Estimates, from a fitted model

# ML-estimated high-frequency relative permittivity; ML-estimated bandgap [electron volts]
LuLiO₂, 3.40, 6.2
Cr₂MgSe₄, 7.4, 1.4
MnSiF6 (R-3), 1.92, 7.6
monoclinic CuMn₂O₈ (No. 12), 5.2, 1.4
LuSbSe₄, 9.3, 1.0
Al₀.₅₃₂Ga₀.₀₂₈In₀.₀₃B₀.₄₁N, 4.07, 5.2
CsCl₂, 2.62, 3.6
Be0.08Ni0.92SeO3, 4.03, 3.9
Zn₂SiGeN₄, 4.79, 3.8
Sr₂AsO₄, 3.37, 4.3
GaZn₂O₄, 3.60, 3.3
LaFe₀.₁₂B₁.₈₈ClO₄, 3.13, 3.6
CsH₃₂N₅Si₉, 2.73, 5.8
LiBrO3, 3.01, 5.7
Y₀.₄₅Hf₀.₅₅O₁.₉, 4.05, 5.0
Al₀.₅₁In₀.₄₉N, 5.0, 2.9
Zn₃Na₂Cl₈, 2.60, 5.8
AuI₃, 10.7, 1.0
SiO, 3.88, 3.0
PdBe₂Y₂BaS₇, 6.1, 2.0
CoNbMn₂O₆, 5.1, 2.0
GaLiO₇V₂, 3.94, 2.8
Fe₁₂Mg₂Sr₂O₂₂, 4.83, 2.0
Cl₃KMg, 2.66, 7.9
Sr₀.₉₉Ba₀.₀₁O, 3.45, 5.7
In₂ZnAl₂Te₇, 7.8, 1.7
GeCl₂, 4.44, 4.1
SrMnS₂O₈, 2.72, 6.2
Mn2V4SiPb6O20, 4.96, 2.0
Sc₂EuO₄, 4.37, 2.7
Pb3SrNb2O9 (Pm-3m), 5.7, 3.2
FeNaSe₂, 6.8, 0.8